Ir<sub>6</sub>ZrLa<sub>5</sub> (space group No. 71) was studied in ML-DFT (r2SCAN), where its imaginary dielectric function ε<sub>2</sub> (interband only) at 1.25 eV equals 32.2. the InAs/In<sub>0.125</sub>Al<sub>0.875</sub>As<sub>0.625</sub>Sb<sub>0.375</sub> interface, strained to Ge<sub>0.875</sub>Sn<sub>0.125</sub> (110) was studied in ML-HSE06 with spin–orbit coupling, where its predicted bandgap of In<sub>0.125</sub>Al<sub>0.875</sub>As<sub>0.625</sub>Sb<sub>0.375</sub> equals 1.30 eV. Mg<sub>4</sub>TeO<sub>3</sub> (space group No. 160) was studied in ML-r2SCAN+rVV10 and r2SCAN, where its largest electromechanical coupling k_t² equals 4.03 %. Pt2CuAl (space group P4/mmm) was studied in ML-DFT (r2SCAN), where its imaginary dielectric function ε<sub>2</sub> (interband only) at 0.75 eV equals 39.2. Within ML-hybrid DFT (HSE06), RuSr<sub>3</sub>AgO<sub>6</sub> (space group No. 167) is found to have a below-gap reflectance of 0.138. Within ML-r2SCAN with spin–orbit coupling, SnIn<sub>3</sub>I<sub>5</sub> (space group No. 19) is found to have a spin splitting of the valence band of 26.15 meV. Within ML-DFT (r2SCAN), Sr<sub>2</sub>CuO<sub>5</sub>B (space group No. 4) is found to have a predicted minimum direct band gap of 0.85 eV. NpCs<sub>2</sub>F<sub>8</sub> (space group No. 8) was studied in ML-r2SCAN+U and HSE06, where its longitudinal g<sub>max</sub> equals 168 mV m/N.